At the ML-DD-r2SCANH with spin-orbit coupling level, Na2In2SiS6 (space group Cc) shows an estimated band gap of 4.1 eV.
At the ML-DFT-HSE06 level, Ga on B's site in Ca3B2N4 (space group Pnnm) (remark: further charges may be stable) shows a transition level above valence band (0/-1) of 2.7 eV.